Values estimated by a neural network for materials that may not exist (not calculations)

1. Ce<sub>8</sub>LaO<sub>12</sub> [C2/c]: ML-r²SCAN+U magnetisation 0.154 T